Surrogate-model predictions

| Crystal | Theory | Remark | Work of separation W_sep [J m-2] |
|---|---|---|---|
| YB₁₂(110) deposited on Ba₃W₂O₉(011̄2) | surrogate r2SCAN+rVV10 | this method failed a lab check: work of separation | 1.2 |
| YCu₅(101̄0) deposited on MgSiN₂(100) | surrogate r2SCAN+rVV10 | this method failed a lab check: work of separation | 2.7 |
| Cmcm ScGe2(010) on I-4 Cu2ZnSnS4(001) | surrogate r2SCAN+rVV10 | this method failed a lab check: work of separation | 2.2 |
| Pm-3m LuMg(111) on R-3m RbDyO2(0001) | surrogate r2SCAN+rVV10 | this method failed a lab check: work of separation | 0.2 |
| Ba₃SiO₅(112) deposited on MgSc₂S₄(110) | surrogate r2SCAN+rVV10 | - | 1.1 |
| Li(100) deposited on Ta(100) | surrogate r2SCAN+rVV10 | - | 1.8 |
| TaSi₂(101̄1) deposited on Hf₃Te₂(001) | surrogate r2SCAN+rVV10 | - | 0.7 |
| TaNi₃(100) deposited on ZrNi₃(101̄0) | surrogate r2SCAN+rVV10 | - | 4.9 |
| Ti₂N(110) deposited on TiSi₂(010) (Cmcm) | surrogate r2SCAN+rVV10 | - | 4.1 |
| P6/mmm CoSn(0001) on Pnma BaCl2(001) | surrogate r2SCAN+rVV10 | this method failed a lab check: work of separation | 0.5 |
| Os(0001) deposited on V₃Sn(100) | surrogate r2SCAN+rVV10 | - | 4.8 |
| PtP₂(100) deposited on BiOCl(001) | surrogate r2SCAN+rVV10 | - | 0.5 |